Estimated by a model fitted to DFT

P42/mmc PtS(101) on P4/mbm RbAlF4(001) by surrogate r2SCAN+rVV10 → ideal work of separation (W_sep) 0.14 J/m²
film of Y5Si3(0001) on iron rhodium (111) by surrogate r2SCAN+rVV10 → ideal work of separation (W_sep) 3.29 J/m²
film of dysprosium(0001) on KDyS2(10-14) by surrogate r2SCAN+rVV10 (remark: this method failed a lab check: work of separation) → ideal work of separation (W_sep) 1.22 J/m²
film of scandium monoselenide (100) on Cu2CdGeTe4(103) by surrogate r2SCAN+rVV10 (remark: this method failed a lab check: work of separation) → ideal work of separation (W_sep) 0.95 J/m²
film of NbIr(101) on YPd3(100) by surrogate r2SCAN+rVV10 → ideal work of separation (W_sep) 3.83 J/m²
P63/mmc C(0001) on Pm-3n Nb3Au(111) by surrogate r2SCAN+rVV10 → ideal work of separation (W_sep) 1.16 J/m²
P63/mmc Ti2AlN(0001) on R-3c Fe2O3(01-12) by surrogate r2SCAN+rVV10 (remark: this method failed a lab check: work of separation) → ideal work of separation (W_sep) 4.08 J/m²
P63/mmc Ti3SiC2(10-12) on P63/mmc Ru(10-11) by surrogate r2SCAN+rVV10 → ideal work of separation (W_sep) 4.47 J/m²
film of RbO(013) on zinc selenide (110) by surrogate r2SCAN+rVV10 → ideal work of separation (W_sep) 0.21 J/m²
Im-3m Mo(110) on F-43m ScNiSb(110) by surrogate r2SCAN+rVV10 (remark: this method failed a lab check: work of separation) → ideal work of separation (W_sep) 3.64 J/m²
film of CoPt(001) on NbRh3(111) by surrogate r2SCAN+rVV10 → ideal work of separation (W_sep) 4.54 J/m²
film of V3Ge(110) on tin selenide (100) (Pnma) by surrogate r2SCAN+rVV10 (remark: this method failed a lab check: work of separation) → ideal work of separation (W_sep) 2.48 J/m²
film of PrHg(111) on Rb2PtC2(11-20) by surrogate r2SCAN+rVV10 (remark: this method failed a lab check: work of separation) → ideal work of separation (W_sep) 1.12 J/m²
film of LaRh(010) on scandium trialuminide (110) by surrogate r2SCAN+rVV10 → ideal work of separation (W_sep) 2.29 J/m²
Bi(0001) on Ta2Si(112) (CuAl2 structure) by surrogate r2SCAN+rVV10 (remark: this method has passed no lab check, and failed one on pairs that react) → separation work 1.34 J/m²
film of LaCuO3(01-12) on silver(100) by surrogate r2SCAN+rVV10 → ideal work of separation (W_sep) 2.16 J/m²
film of titanium disilicide (001) (Cmcm) on Ti2InN(0001) by surrogate r2SCAN+rVV10 → ideal work of separation (W_sep) 4.3 J/m²
film of hafnium diboride (10-11) on dysprosium dihydride (111) by surrogate r2SCAN+rVV10 → ideal work of separation (W_sep) 2.28 J/m²
film of tantalum hemicarbide (01-11) on platinum(111) by surrogate r2SCAN+rVV10 → ideal work of separation (W_sep) 4.83 J/m²
film of tantalum ditelluride (20-1) on tantalum(110) by surrogate r2SCAN+rVV10 → ideal work of separation (W_sep) 1.93 J/m²
yttrium(0001)/MoSi-terminated trimolybdenum silicide (001) by surrogate r2SCAN+rVV10 (remark: this method has passed no lab check, and failed one on pairs that react) → separation work 3.19 J/m²
film of CuScS2(11-20) on TbNiSb(110) by surrogate r2SCAN+rVV10 → ideal work of separation (W_sep) 1.47 J/m²
C2/m Ta2Te3(20-1) on P42/mnm CrO2(101) by surrogate r2SCAN+rVV10 → ideal work of separation (W_sep) 0.59 J/m²
film of ferroelectric orthorhombic zirconia(110) on gallium arsenate (01-12) by surrogate r2SCAN+rVV10 → ideal work of separation (W_sep) 1.35 J/m²
I4/mcm Cr5B3(112) on Pm-3m TiRu(100) by surrogate r2SCAN+rVV10 → ideal work of separation (W_sep) 4.73 J/m²
Fd-3m Fe3O4(110) on P21/m Nb2Se3(10-1) by surrogate r2SCAN+rVV10 → ideal work of separation (W_sep) 0.76 J/m²
Fm-3m Li2S(111) on P-3m1 SrMg2N2(0001) by surrogate r2SCAN+rVV10 → ideal work of separation (W_sep) 0.64 J/m²
Pm-3m HfRu(110) on P6422 TaSi2(10-10) by surrogate r2SCAN+rVV10 → ideal work of separation (W_sep) 4.54 J/m²
film of Cr5B3(101) on barium orthovanadate (01-12) by surrogate r2SCAN+rVV10 (remark: this method failed a lab check: work of separation) → ideal work of separation (W_sep) 1.57 J/m²
Pm-3m TiRe(100) on P63/mmc Tm(10-11) by surrogate r2SCAN+rVV10 → ideal work of separation (W_sep) 4.02 J/m²
film of strontium bismuth tantalate (100) on SrZnF4(001) by surrogate r2SCAN+rVV10 → ideal work of separation (W_sep) 1.54 J/m²
film of hexagonal cadmium selenide (11-20) on lanthanum oxyorthosilicate (100) by surrogate r2SCAN+rVV10 → ideal work of separation (W_sep) 0.74 J/m²